ML estimates (not calculations):

We ran ML-r2SCAN on a-Zr–Hf–Ba–Si–O (13.2 at.% Zr, 12.5 at.% Hf, 6.8 at.% Ba, 3.2 at.% Si and 64.4 at.% O) (remark: a learned potential made the glass) and found that its static k value is 17. When a-Hf–Zn–O (22.5 at.% Hf, 16.3 at.% Zn and 61.2 at.% O) is calculated with ML-r2SCAN (remark: a learned potential made the glass), the static k value is 18. When a-Si–Al–Hf–O–N (21 at.% Si, 17.3 at.% Al, 2.9 at.% Hf, 29.4 at.% O and 29.4 at.% N) is calculated with ML-r2SCAN (remark: a learned potential made the glass), the static k value is 9. When a-Zr–Sn–Si–Ga–O (14 at.% Zr, 8.5 at.% Sn, 6.8 at.% Si, 4.8 at.% Ga and 65.9 at.% O) is calculated with ML-r2SCAN (remark: a learned potential made the glass), the static k value is 14. When a-Al–Si–La–O (18.5 at.% Al, 14.8 at.% Si, 3.7 at.% La and 63 at.% O) is calculated with ML-r2SCAN (remark: a learned potential made the glass), the static k value is 8. We ran ML-r2SCAN on a-Ga–Si–Y–Zn–O (19 at.% Ga, 7.9 at.% Si, 7.1 at.% Y, 5.5 at.% Zn and 60.5 at.% O) (remark: a learned potential made the glass) and found that its static k value is 11. When a-Sn–Al–O (23.9 at.% Sn, 11.3 at.% Al and 64.8 at.% O) is calculated with ML-r2SCAN (remark: a learned potential made the glass), the static k value is 13. When amorphous Sn75Ga13Si12 oxide is calculated with ML-r2SCAN (remark: a learned potential made the glass), the static k value is 13.